A machine-learned model estimated all of the following values to approximate the stated functional; they are not calculations or measurements. Some random noise has been added.

Question: For the $\mathrm{Al_{In}}$–$\mathrm{Ta_{Zn}}$ complex in monoclinic IGZO (InGaZnO$_4$) (P2/m, no. 10, an ordered alloy), what is the E$_{bind}$ (neutral pair from neutral constituents, energy released on pairing) in ML-estimated HSE06? Answer: 0.9 eV.
ML-estimated HSE06 predicts the Eb (energy cost of separating the pair) for neutral pair from neutral constituents for a pair made of vanadium at an interstitial site and Pt at an interstitial site in zinc blende silicon carbide to be about 2.19 eV.
Within ML-estimated r2SCAN, the bulk-to-interface transfer energy (dopant energy at the best interface site minus that in the semiconductor) for Ga substituting for Ge at the interface that Ge (110) forms with Li (remark: an idealized interface) comes to -0.86 eV.
Property: interface segregation energy (lowest-energy interface site minus semiconductor bulk site); system: the Al interstitial at the buried interface of a-Al<sub>0.9</sub>Mg<sub>0.1</sub>O<sub>1.45</sub>-covered SiGe (001) (remark: an idealized interface; a learned potential made the glass); ML-estimated r2SCAN value: -2.9 eV.
The ML-estimated r2SCAN value of the segregation energy (energy change on moving the dopant from inside the semiconductor to its most stable interface site) for the C_i defect at the interface of a-Al<sub>0.6</sub>Hf<sub>0.4</sub>O<sub>1.7</sub> on SiGe (001) (remark: an idealized interface; a learned potential made the glass) is -1.0 eV.
In the ML-estimated r2SCAN description of a single Al atom replacing Si at the plane of contact between Ni<sub>3</sub>Ge and SiGe (001) (remark: an idealized interface), the bulk-to-interface transfer energy (dopant energy at the best interface site minus that in the semiconductor) is about -0.8 eV.
The ML-estimated r2SCAN data give the dopant segregation energy (positive if the dopant prefers the semiconductor interior to every interface site) for an interface between ZrH and Si (110) containing the Ru interstitial (remark: an idealized interface) as -2.3 eV.
Estimated work of separation (relaxed, with the impurity staying on whichever surface gives the lower energy) for FeSi-type CoSi (110) covered first with an amount of O equivalent to 3/4 ML and then with CuZn (110) (remark: not checked against measurements) (ML-estimated r2SCAN): 0.9 J m-2.
For an overlayer of Au (111) on rock salt-type TiN (110) with 6.6e14 atoms/cm² of Cl at the buried interface (remark: not checked against measurements), we find the ML-estimated r2SCAN relaxed interfacial work of separation to be 0.02 J m-2.
As for the Ce (001)/C40-type TaSi<sub>2</sub> (10-11) stack with an amount of H equivalent to 1.50 ML between the layers (remark: not checked against measurements), the film-substrate work of separation (including relaxation, with the impurity remaining on the surface where it is more stable) with ML-estimated r2SCAN comes out at 2.4 J m-2.
If ML-estimated r²SCAN+rVV10 is used for Co2Si-type Ni<sub>2</sub>Si (210) covered first with F at a coverage of 0.62 ML and then with Ir (001) (remark: this method has passed no lab check, and failed one on pairs that react), the resulting relaxed work of adhesion is 1.38 J m-2.
